## MoIr [Cmmm]
an ML model of the bands' velocities (r²SCAN, with PBEsol's spin-orbit correction) results
unscreened plasma frequency ω_p from the r²SCAN functional: 6.87 eV

## Sc2MgAg3 [Cmcm]
ML-r2SCAN results
plasma frequency: 3.61 eV

## LaScNi2Al4 [Amm2]
ML-r2SCAN results
plasma frequency: 3.39 eV

## SrCuGa6 [R32]
ML-r2SCAN results
plasma frequency: 4.66 eV

## Zr2PtAuAl2 [P-6m2]
ML-r2SCAN results
plasma frequency: 4.25 eV

## La7YGa4Ir8 [P4mm]
ML-r2SCAN results
plasma frequency: 2.37 eV

## Mg3Zn4 [P63/m]
ML-r2SCAN results
plasma frequency: 6.04 eV

## ZrAg2Al5 [P4mm]
ML-r2SCAN results
plasma frequency: 4.36 eV

## Ba12RhPd5 [C2/m]
ML-r2SCAN results
plasma frequency: 2.02 eV

## Sr4In3Si [Pmm2]
ML-r2SCAN results
plasma frequency: 2.24 eV

## Sc4Ru3Au [P4/mmm]
ML-r2SCAN results
plasma frequency: 4.96 eV

## MgVRh2 [P4/mmm]
ML-r2SCAN results
plasma frequency: 3.80 eV